Values estimated by a neural network for known or invented materials (not calculations).

ML-r²SCAN+rVV10 gives a hexagonal Mg (0001)/tetragonal TiAl (001) junction, coincidence cell 2 (remark: this method failed a lab check) a W<sub>sep</sub> of 2.66 J/m^2.
ML-r²SCAN+rVV10 gives a cubic MnS (100)/tetragonal AlGaAs<sub>2</sub> (112) [zincblende (110)] junction (remark: this method failed a lab check) a W<sub>sep</sub> of 0.63 J/m^2.
ML-r²SCAN+rVV10 gives a hexagonal BaAl<sub>2</sub>O<sub>4</sub> (0001)/orthorhombic Sb<sub>2</sub>Se<sub>3</sub> (100) junction, coincidence cell 2 (remark: this method failed a lab check) a W<sub>sep</sub> of 0.48 J/m^2.
ML-r²SCAN+rVV10 predicts that a tetragonal CuGaSe<sub>2</sub> (101)/orthorhombic Ag<sub>3</sub>PS<sub>4</sub> (010) junction (remark: this method failed a lab check) has a W<sub>sep</sub> of 0.53 J/m^2.
ML-r²SCAN+rVV10 predicts that a cubic LaBi (100)/hexagonal Ca<sub>5</sub>P<sub>3</sub>O<sub>12</sub>F (0001) junction (remark: this method failed a lab check) has a W<sub>sep</sub> of 0.64 J/m^2.
ML-r²SCAN+rVV10 predicts that an orthorhombic Pd<sub>3</sub>B (110)/tetragonal ZrAl<sub>3</sub> (001) junction (remark: this method failed a lab check) has a W<sub>sep</sub> of 3.81 J/m^2.
ML-r²SCAN+rVV10 predicts that an orthorhombic PtGe<sub>2</sub> (101)/cubic Au (111) junction, coincidence cell 4 (remark: this method failed a lab check) has a W<sub>sep</sub> of 2.00 J/m^2.
ML-r²SCAN+rVV10 predicts that a hexagonal La (0001)/cubic La (111) junction (remark: this method failed a lab check) has a W<sub>sep</sub> of 1.78 J/m^2.
ML-r²SCAN+rVV10 predicts that a cubic CaSe (100)/tetragonal Mg<sub>2</sub>NF (001) junction (remark: this method failed a lab check) has a W<sub>sep</sub> of 0.72 J/m^2.
ML-r²SCAN+rVV10 predicts that an orthorhombic InPO<sub>4</sub> (010)/cubic BeSe (110) junction (remark: this method failed a lab check) has a W<sub>sep</sub> of 0.91 J/m^2.
ML-r²SCAN+rVV10 gives a tetragonal Mg<sub>2</sub>NF (101)/orthorhombic La<sub>3</sub>TaO<sub>7</sub> (001) junction (remark: this method failed a lab check) a W<sub>sep</sub> of 1.57 J/m^2.
ML-r²SCAN+rVV10 predicts that a hexagonal HfB<sub>2</sub> (0001)/cubic NbC (100) junction (remark: this method failed a lab check) has a W<sub>sep</sub> of 3.94 J/m^2.